Surrogate-model predictions

- Cmcm Pd3Te2(110) on C2/m Ni3Sn4(100): ML-estimated r²SCAN+rVV10 work of separation 2.49 J/m²